Estimated by a model fitted to DFT

{"compound": "hexagonal Ho(10-10) on orthorhombic Pt2Ge3(001)", "method": "estimated r2SCAN+rVV10", "ideal work of separation [J/m2]": 3.6}
{"compound": "tetragonal WB(001) on cubic LaS(100)", "method": "estimated r2SCAN+rVV10", "ideal work of separation [J/m2]": 2}
{"compound": "P-6m2 TaN(10-10) on P213 RuSi(100)", "method": "estimated r2SCAN+rVV10", "remark": "this method failed a lab check: work of separation", "ideal work of separation [J/m2]": 2.6}
{"compound": "rhombohedral LaCuO3(01-12) on cubic TbMg(100)", "method": "estimated r2SCAN+rVV10", "ideal work of separation [J/m2]": 7.3}
{"compound": "Al(111)/Ca-ended CaTiO3(010)", "method": "estimated r2SCAN+rVV10", "remark": "this method failed a lab check: a work of adhesion's change between two substrates", "ideal work of separation [J/m2]": 1.1}
{"compound": "tetragonal SrZnF4(101) on tetragonal TaBO4(100)", "method": "estimated r2SCAN+rVV10", "ideal work of separation [J/m2]": 1.5}
{"compound": "tetragonal TiAl(110) on orthorhombic SrRuO3(100)", "method": "estimated r2SCAN+rVV10", "ideal work of separation [J/m2]": 3.2}
{"compound": "P42/mnm CrO2(100) on P-3m1 CaCd2Sb2(10-11)", "method": "estimated r2SCAN+rVV10", "remark": "this method failed a lab check: work of separation", "ideal work of separation [J/m2]": 1.2}
{"compound": "orthorhombic ScSi(010) on orthorhombic SrRuO3(100)", "method": "estimated r2SCAN+rVV10", "ideal work of separation [J/m2]": 2.8}
{"compound": "Bi(0001)/MoN(0001)", "method": "estimated r2SCAN+rVV10", "remark": "this method has passed no lab check, and failed one on pairs that react", "ideal work of separation [J/m2]": 0.8}
{"compound": "cubic V3Si(100) on hexagonal MoS2(0001)", "method": "estimated r2SCAN+rVV10", "remark": "this method failed a lab check: work of separation", "ideal work of separation [J/m2]": 1.5}
{"compound": "cubic AlP(111)A on trigonal Pr2O3(0001)", "method": "estimated r2SCAN+rVV10", "ideal work of separation [J/m2]": 1.9}
{"compound": "tetragonal NbRu(101) on hexagonal Be(0001)", "method": "estimated r2SCAN+rVV10", "ideal work of separation [J/m2]": 4.2}
{"compound": "tetragonal NbP(001) on cubic CdS(110)", "method": "estimated r2SCAN+rVV10", "remark": "this method failed a lab check: work of separation", "ideal work of separation [J/m2]": 2.3}
{"compound": "cubic NiMnSb(111) on monoclinic InTaO4(010)", "method": "estimated r2SCAN+rVV10", "remark": "this method failed a lab check: work of separation", "ideal work of separation [J/m2]": 2}
{"compound": "cubic Fe(100) on cubic Sr3BiN(100)", "method": "estimated r2SCAN+rVV10", "remark": "this method failed a lab check: work of separation", "ideal work of separation [J/m2]": 1}
{"compound": "tetragonal CuAu(101) on hexagonal CdSe(0001)A", "method": "estimated r2SCAN+rVV10", "remark": "this method failed a lab check: work of separation", "ideal work of separation [J/m2]": 0.9}
{"compound": "tetragonal TaO2(100) on hexagonal Sr3GaN3(0001)", "method": "estimated r2SCAN+rVV10", "remark": "this method failed a lab check: work of separation", "ideal work of separation [J/m2]": 1.2}
{"compound": "C2/m NbSb2(10-1) on Fm-3m Ir(110)", "method": "estimated r2SCAN+rVV10", "ideal work of separation [J/m2]": 3.4}
{"compound": "tetragonal MoSi2(001) on hexagonal Hf3Al3C5(0001)", "method": "estimated r2SCAN+rVV10", "ideal work of separation [J/m2]": 2.9}
{"compound": "cubic PdCu3(100) on orthorhombic Ni2Ge(101)", "method": "estimated r2SCAN+rVV10", "ideal work of separation [J/m2]": 3.4}
{"compound": "R-3 MgTiO3(01-12) on R-3m SrCN2(11-20)", "method": "estimated r2SCAN+rVV10", "ideal work of separation [J/m2]": 1}
{"compound": "cubic ZnSe(110) on tetragonal Sr3Ti2O7(001)", "method": "estimated r2SCAN+rVV10", "ideal work of separation [J/m2]": 0.6}
{"compound": "Ir(111)/ZrSi(210)", "method": "estimated r2SCAN+rVV10", "remark": "this method has passed no lab check, and failed one on pairs that react", "ideal work of separation [J/m2]": 4.3}